# Approximate values from a learned model for materials that may not exist (not simulated directly)

With ML-r²SCAN, we obtain for Zn2FeNi4Sn in I4/mmm a spin polarization P of the electric current of 57 %.